{"compound": "Ti3SiC2/O-terminated diamond(111) Schottky contact", "method": "ML-r²SCAN", "specific interface energy γ_i [J/m^2]": -6.82}
{"compound": "Mo5Si3 on β-Ga2O3(100)", "method": "ML-r²SCAN", "specific interface energy γ_i [J/m^2]": 1.66}